To the reader: each result here is what a machine-learned model estimates the named functional would give, not a calculation or measurement. Some random noise has been added.

The predicted work of separation (relaxed separated slabs minus the joined interface, per unit area, with the impurity on its preferred side) for Ag(001) bonded to CaF2(111) (fluorite structure) with an amount of Ti equivalent to 0.55 ML in between (remark: this method failed a lab check: a work of adhesion's change between two substrates), using ML-predicted r2SCAN+rVV10, is 1.1 J/m2.
The value we adopt for the ML-predicted HSE06 pair stabilization energy (energy saved by combining two neutral defects into a neutral complex) of the 1NN complex of the Zr-on-Al substitution with substitutional S on the O site in α-Al2O3 is -0.17 eV.
The binding energy (cost of moving the two defects far apart, all species neutral) that ML-predicted HSE06 assigns to the Co interstitial directly beside substitutional Si on the O site in TiO2 (P42/mnm) is 1.29 eV.
Evaluating the total neutral-cluster binding energy for a single In3NV defect in Ge with ML-predicted HSE06 gives about 4.82 eV.
With ML-predicted r2SCAN+rVV10, the impurity-modified work of separation for the Ni(001)/SrF2(111) (fluorite structure) interface with Cl at an areal density of 12.5 nm^-2 (remark: this method failed a lab check: a work of adhesion's change between two substrates) is 0.5 J/m2.
[ML-predicted HSE06] The pairing energy (isolated neutral defects minus neutral pair, positive if bound) for the nearest-neighbour pair of a single Li atom replacing Ge and interstitial S in Ge is about 2.41 eV.
For substitutional In on the Si site adjacent to one Ru atom in place of a host Si atom in SiGe, ordered as zinc blende (the real alloy is random) (remark: all defects neutral), ML-predicted HSE06 gives the pairwise binding energy as about 0.40 eV.
The short answer is that the ML-predicted r2SCAN bulk-to-interface transfer energy (dopant energy at the best interface site minus that in the semiconductor) for the Sc/Ge(111) interface with one Mn atom in an interstitial position (remark: an idealized interface) is -3.1 eV.
Based on ML-predicted HSE06, the capture energy (drop in energy on adding one neutral interstitial to the neutral cluster) for silicon containing an extra Pt atom between lattice sites attached to a vacancy whose nearest neighbours include three As is estimated at 3.0 eV.
